Wherever a method is named below, the value is a machine-learned estimate of what it would give, not a calculation or measurement. Some random noise has been added.

The binding energy (neutral defects, positive = bound) that ML-HSE06 assigns to a Cl–Cu defect pair (Cl_N–Cu_i) in zinc blende boron nitride is 1.1 eV.
Within ML-r2SCAN, the segregation energy per dopant atom for WGe2 (MoSi2 type) on Ge (111) with the Au interstitial at the interface (remark: an idealized interface) comes to -1.9 eV.
For reference, the ML-HSE06 binding energy (positive if they attract) (between neutral defects) for the (Cd_Si + H_N) complex in beta-Si3N4 is about 4.42 eV.
ML-HSE06 predicts the binding energy E$_{b}$ (> 0 is attractive) for neutral defects for the In$_{\mathrm{Ge}}$–Ni$_{\mathrm{Ge}}$ pair in zincblende Si$_{0.5}$Ge$_{0.5}$ (ordered alloy structure) to be 0.3 eV.
Entry for a Ti vacancy defect next to the F interstitial (Vac_Ti–Fᵢ) in rutile (titania): ML-HSE06 E_bind (positive if bound) for neutral defects = 2.48 eV.
Evaluating the dopant segregation energy (positive if the dopant prefers the semiconductor interior to every interface site) for an extra Sc atom between lattice sites in the interfacial region of Zn (hcp)/Ge (001) (remark: an idealized interface) with ML-r2SCAN gives about -2.8 eV.
For ZrSi2 on Si (110) with an extra Pt atom between lattice sites at the interface (remark: an idealized interface), ML-r2SCAN gives the dopant segregation energy (positive if the dopant prefers the semiconductor interior to every interface site) as about -2.9 eV.
The short answer is that the ML-HSE06 overall cluster binding energy (all species neutral, positive when more stable than the fully separated parts) for the SeN2V cluster in α-Ge is about 5.6 eV.
Using ML-r2SCAN, we find that the interfacial dopant segregation energy for a single Ni interstitial placed at the Ti3Rh5-on-SiGe (110) interface (remark: an idealized interface) is -1.6 eV.
The value we adopt for the ML-r2SCAN interface segregation energy (lowest-energy interface site minus semiconductor bulk site) of an extra F atom between lattice sites placed at the amorphous Zr0.8Sc0.2O1.9-on-Ge (001) interface (remark: an idealized interface; a learned potential made the glass) is -1.6 eV.
The ML-HSE06 data give the interstitial binding energy (relative to the existing neutral cluster and a distant neutral interstitial, positive if bound) for the complex formed when one Co atom in an interstitial position joins a vacancy whose nearest neighbours include two Sb in Si-I as 3.0 eV.
[ML-HSE06] The attachment energy (one extra neutral interstitial joining a neutral cluster, positive if bound) for the Cu interstitial bound to a vacancy with three Ge on neighbouring lattice sites in silicon (Si) is 3.21 eV.
The ML-HSE06 data give the total binding energy (fully separated minus clustered, neutral charge states throughout) for a monovacancy with one P and one As substituted in its first shell in diamond-cubic Ge (Fd-3m) as 3.2 eV.
